Estimates for ideal, clean interfaces

When hexagonal Re(10-10) on top of L12 ScRh3(100) is calculated with estimated r2SCAN+rVV10, the work of separation W_sep is 5.6 J/m2.
We ran estimated r2SCAN+rVV10 on Cu3Au(111) on TiSi2(010) (C49 structure) (remark: this method has passed no lab check, and failed one on pairs that react) and found that its work of separation W_sep is 2.9 J/m2.